SrZrxSn1−xO3 (x = 0.25)/AgTaO3 heterostructure, strained to KTaO3 (001) | an ML model of a dielectric-dependent hybrid with spin–orbit coupling (remark: this method failed a lab check) | ΔEv (first layer relative to the second layer) -1.17 eV
NaNbO3/PbTiO3 heterostructure, strained to BiScO3 (001) | an ML model of a dielectric-dependent hybrid with spin–orbit coupling (remark: this method failed a lab check) | ΔEv (first layer relative to the second layer) -0.88 eV
β-In0.5Ga1.5O3/β-Al1.5Ga0.5O3 on β-Ga2O3(010) | an ML model of a dielectric-dependent hybrid with spin–orbit coupling (remark: this method failed a lab check) | ΔEv (first layer relative to the second layer) 0.17 eV
β-Al0.75In0.25GaO3/β-Al1.25In0.5Ga0.25O3 on β-Al1.25Ga0.75O3(010) | an ML model of a dielectric-dependent hybrid with spin–orbit coupling (remark: this method failed a lab check) | ΔEv (first layer relative to the second layer) 0.15 eV
β-AlxIn1−xGaO3 (x = 0.5)/β-(AlxGa1−x)2O3 (x = 0.625) heterostructure, strained to β-Al0.25In0.25Ga1.5O3 (−201) | an ML model of a dielectric-dependent hybrid with spin–orbit coupling (remark: this method failed a lab check) | ΔEv (first layer relative to the second layer) 0.60 eV
β-(InxGa1−x)2O3 (x = 0.25)/β-(AlxGa1−x)2O3 (x = 0.75) heterostructure, strained to β-In0.5Ga1.5O3 (001) | an ML model of a dielectric-dependent hybrid with spin–orbit coupling (remark: this method failed a lab check) | ΔEv (first layer relative to the second layer) 0.29 eV
Ba0.5Pb0.5Ti0.75Ge0.25O3/CaSnO3 heterostructure, strained to GdScO3 (001) | an ML model of a dielectric-dependent hybrid with spin–orbit coupling (remark: this method failed a lab check) | ΔEv (first layer relative to the second layer) 1.55 eV
SrSnxTi1−xO3 (x = 0.5)/KTaO3 heterostructure, strained to KTaO3 (001) | an ML model of a dielectric-dependent hybrid with spin–orbit coupling (remark: this method failed a lab check) | ΔEv (first layer relative to the second layer) -0.12 eV
BaSnO3/LaYO3 heterostructure, strained to SrZrO3 (001) | an ML model of a dielectric-dependent hybrid with spin–orbit coupling (remark: this method failed a lab check) | ΔEv (first layer relative to the second layer) -0.48 eV
KTaO3/LaxY1−xGaO3 (x = 0.5) heterostructure, strained to LaScO3 (001) | an ML model of a dielectric-dependent hybrid with spin–orbit coupling (remark: this method failed a lab check) | ΔEv (first layer relative to the second layer) 0.10 eV
β-Al0.5In0.25Ga1.25O3/β-AlGaO3 heterostructure, strained to β-Al1.25In0.25Ga0.5O3 (001) | an ML model of a dielectric-dependent hybrid with spin–orbit coupling (remark: this method failed a lab check) | ΔEv (first layer relative to the second layer) 0.20 eV
Ba0.5Ca0.5Zr0.75Hf0.25O3/LaAl0.5Sc0.5O3 on SrZr0.5Sn0.5O3(001) | an ML model of a dielectric-dependent hybrid with spin–orbit coupling (remark: this method failed a lab check) | ΔEv (first layer relative to the second layer) -0.54 eV
La0.5Y0.5InO3/KNbO3 on SrTiO3(001) | an ML model of a dielectric-dependent hybrid with spin–orbit coupling (remark: this method failed a lab check) | ΔEv (first layer relative to the second layer) 0.21 eV
β-Ga2O3/β-AlInxGa1−xO3 (x = 0.25) heterostructure, strained to β-Al0.25Ga1.75O3 (010) | an ML model of a dielectric-dependent hybrid with spin–orbit coupling (remark: this method failed a lab check) | ΔEv (first layer relative to the second layer) 0.07 eV
K0.5Na0.5Ta0.75Nb0.25O3/KTaxSb1−xO3 (x = 0.5) heterostructure, strained to KTaO3 (001) | an ML model of a dielectric-dependent hybrid with spin–orbit coupling (remark: this method failed a lab check) | ΔEv (first layer relative to the second layer) 0.41 eV
KTaO3/NaSbO3 on GdScO3(001) | an ML model of a dielectric-dependent hybrid with spin–orbit coupling (remark: this method failed a lab check) | ΔEv (first layer relative to the second layer) 0.41 eV
β-Ga2O3/β-Al1.25Ga0.75O3 on β-Al1.5In0.25Ga0.25O3(001) | an ML model of a dielectric-dependent hybrid with spin–orbit coupling (remark: this method failed a lab check) | ΔEv (first layer relative to the second layer) 0.20 eV
β-Ga2O3/β-Al1.25Ga0.75O3 on β-AlGaO3(001) | an ML model of a dielectric-dependent hybrid with spin–orbit coupling (remark: this method failed a lab check) | ΔEv (first layer relative to the second layer) 0.20 eV
LaLuO3/KxNa1−xTaO3 (x = 0.5) heterostructure, strained to BaSn0.25Ti0.75O3 (001) | an ML model of a dielectric-dependent hybrid with spin–orbit coupling (remark: this method failed a lab check) | ΔEv (first layer relative to the second layer) 0.38 eV
PbSnO3/BaTiO3 heterostructure, strained to Ba0.5Pb0.5Sn0.5Ti0.5O3 (001) | an ML model of a dielectric-dependent hybrid with spin–orbit coupling (remark: this method failed a lab check) | ΔEv (first layer relative to the second layer) 0.20 eV
KTaO3/LaxY1−xScO3 (x = 0.5) heterostructure, strained to SrHf0.25Ti0.75O3 (001) | an ML model of a dielectric-dependent hybrid with spin–orbit coupling (remark: this method failed a lab check) | ΔEv (first layer relative to the second layer) -0.14 eV
PbSnO3/PbZr0.5Ti0.5O3 on Sr0.5Pb0.5ZrO3(001) | an ML model of a dielectric-dependent hybrid with spin–orbit coupling (remark: this method failed a lab check) | ΔEv (first layer relative to the second layer) -0.32 eV
AgNbO3/PbTiO3 on KTaO3(001) | an ML model of a dielectric-dependent hybrid with spin–orbit coupling (remark: this method failed a lab check) | ΔEv (first layer relative to the second layer) -0.30 eV
SrSnO3/Ba0.5Pb0.5Hf0.25Ti0.75O3 heterostructure, strained to SrTiO3 (001) | an ML model of a dielectric-dependent hybrid with spin–orbit coupling (remark: this method failed a lab check) | ΔEv (first layer relative to the second layer) -1.58 eV